amorphous Si-La-Al-O-N (cation ratio Si:La:Al = 89:7:4, N/(N+O) = 0.09) was studied in ML-r²SCAN (remark: a learned potential made the glass), where its estimated E_gap (incl. tail states) equals 3.9 eV.

Within ML-r²SCAN, amorphous Y45Si38Ta17 oxide (remark: a learned potential made the glass) is found to have an estimated E_gap (incl. tail states) of 4.2 eV.

Within ML-r2SCAN+D3, amorphous Ga–Sb–Se–S (10 at.% Ga, 21 at.% Sb, 48 at.% Se and 21 at.% S) (remark: a learned potential made the glass) is found to have an estimated electronic band gap ignoring tail states of 1.2 eV.

amorphous Mg45Al29Ta14Si12 oxide was studied in ML-r²SCAN (remark: a learned potential made the glass), where its estimated E_gap (incl. tail states) equals 4.1 eV.

amorphous Si–Te–S (26 at.% Si, 65 at.% Te and 9 at.% S) was studied in ML-r2SCAN+D3 (remark: a learned potential made the glass), where its estimated electronic band gap ignoring tail states equals 1.3 eV.

amorphous Si-Y-Sc-O-N (cation ratio Si:Y:Sc = 51:42:7, N/(N+O) = 0.24) was studied in ML-r²SCAN (remark: a learned potential made the glass), where its estimated E_gap (incl. tail states) equals 3.6 eV.

amorphous Al42Ta29As29 oxide was studied in ML-HSE (remark: a learned potential made the glass), where its estimated E_gap (incl. tail states) equals 4.8 eV.

Within ML-r²SCAN, amorphous Y0.64Si0.2Sc0.16Ox (remark: a learned potential made the glass) is found to have an estimated E_gap (incl. tail states) of 4.3 eV.

Within ML-r²SCAN, amorphous Si61Ta35Y4 oxide (remark: a learned potential made the glass) is found to have an estimated E_gap (incl. tail states) of 4.0 eV.

amorphous Si22Sb19Te59 was studied in ML-r2SCAN+D3 (remark: a learned potential made the glass), where its estimated electronic band gap ignoring tail states equals 1.3 eV.

Within ML-HSE, amorphous As–Te–Se–S (17 at.% As, 30 at.% Te, 48 at.% Se and 5 at.% S) (remark: a learned potential made the glass) is found to have an estimated electronic band gap ignoring tail states of 1.7 eV.

amorphous Mg79Si15Sc6 oxide was studied in ML-HSE (remark: a learned potential made the glass), where its estimated E_gap (incl. tail states) equals 4.8 eV.

amorphous Ge51Si4As3Se34Te8 was studied in ML-r2SCAN+D3 (remark: a learned potential made the glass), where its estimated electronic band gap ignoring tail states equals 1.3 eV.

Within ML-r²SCAN, amorphous Si-Al-Ti-O-N (cation ratio Si:Al:Ti = 72:21:7, N/(N+O) = 0.33) (remark: a learned potential made the glass) is found to have an estimated E_gap (incl. tail states) of 2.2 eV.

Within ML-r²SCAN, amorphous Mg0.56Al0.35Ti0.09Ox (remark: a learned potential made the glass) is found to have an estimated E_gap (incl. tail states) of 3.4 eV.

Within ML-r²SCAN, amorphous Mg0.55Sc0.33Si0.09Ti0.03Ox (remark: a learned potential made the glass) is found to have an estimated E_gap (incl. tail states) of 3.7 eV.

amorphous Si0.64Y0.19Mg0.1Sc0.07Ox was studied in ML-r²SCAN (remark: a learned potential made the glass), where its estimated E_gap (incl. tail states) equals 4.6 eV.

Within ML-HSE, amorphous Al0.34Y0.33Si0.21Sc0.12Ox (remark: a learned potential made the glass) is found to have an estimated E_gap (incl. tail states) of 5.5 eV.

amorphous Si26Sb21Te8Se29S16 was studied in ML-HSE (remark: a learned potential made the glass), where its estimated electronic band gap ignoring tail states equals 2.1 eV.

Within ML-r²SCAN, amorphous Si86Sc14 oxynitride with 37% N (remark: a learned potential made the glass) is found to have an estimated E_gap (incl. tail states) of 3.1 eV.

Within ML-r²SCAN, amorphous Ge0.52Y0.48Ox (remark: a learned potential made the glass) is found to have an estimated E_gap (incl. tail states) of 3.9 eV.

Within ML-r2SCAN+D3, amorphous As24Te16Ge2Se52S6 (remark: a learned potential made the glass) is found to have an estimated electronic band gap ignoring tail states of 1.5 eV.

Within ML-HSE, amorphous Te26Sb10Se64 (remark: a learned potential made the glass) is found to have an estimated electronic band gap ignoring tail states of 1.5 eV.

amorphous Sr0.6Si0.4Ox was studied in ML-HSE (remark: a learned potential made the glass), where its estimated E_gap (incl. tail states) equals 5.0 eV.